In place of calculations or measurements, all entries below give a machine-learned model's estimate of what the named method would yield. Some random noise has been added.

The entry for substitutional In on the Si site at an interface site in the HfH2/Si (111) stack (remark: an idealized interface) records the ML-estimated r2SCAN meta-GGA minimum segregation energy (interface minus semiconductor interior, at the most favourable site) as -1.45 eV.
Note that the ML-estimated r2SCAN meta-GGA solute segregation energy (energy with the dopant at its preferred interface site less that with it in the semiconductor) for Ta at an interstitial site at the buried interface of Pt2Si-covered SiGe (110) (remark: an idealized interface) is -2.42 eV.
The segregation energy that ML-estimated r2SCAN meta-GGA assigns to one Mn atom in an interstitial position at the interface between CoSi2 and Si (111) (remark: an idealized interface) is -3.05 eV.
Note that the ML-estimated r2SCAN meta-GGA segregation energy per atom (most stable interface position minus a position inside the semiconductor) for an interface between Gd5Si3 and Si (111) containing a single F interstitial (remark: an idealized interface) is -4.0 eV.
Applied to ScCu on Si (100) with Ge on the Si sublattice at the interface (remark: an idealized interface), ML-estimated r2SCAN meta-GGA gives the segregation energy (negative when the best interface site is more stable than a site inside the semiconductor) as 0.0 eV.
For the a-La2O3/Ge (100) interface with an interstitial N atom (remark: an idealized interface; a learned potential made the glass), the ML-estimated r2SCAN meta-GGA best-site segregation energy (interface minus semiconductor interior) is -2.1 eV.
The entry for the Bi-on-Si substitution at the buried interface of VRh-covered Si (100) (remark: an idealized interface) records the ML-estimated r2SCAN meta-GGA segregation energy per dopant atom as about -1.1 eV.
For a system consisting of an interface between VGe2 and Si (110) containing Sb on the Si sublattice (remark: an idealized interface), the ML-estimated r2SCAN meta-GGA dopant segregation energy (best interface site relative to the semiconductor interior, negative if the interface is preferred) is -1.31 eV.
